Learned estimates of DFT results for known or invented materials:

1. chromium(IV) oxide (CrO<sub>2</sub>) [Immm]: ML-r2SCAN ε<sub>2</sub> at 1.25 eV excluding the intraband (Drude) term 6.8
2. La<sub>3</sub>Rh<sub>4</sub>Hf [Pmmm]: ML-r2SCAN ε<sub>2</sub> at 1.25 eV excluding the intraband (Drude) term 25.3
3. Al<sub>2</sub>Sc [P-62m]: ML-r2SCAN ε<sub>2</sub> at 1.25 eV excluding the intraband (Drude) term 31.6
4. Zn<sub>2</sub>Rh<sub>6</sub>V<sub>3</sub> [Im-3m]: ML-r2SCAN ε<sub>2</sub> at 1.25 eV excluding the intraband (Drude) term 49.5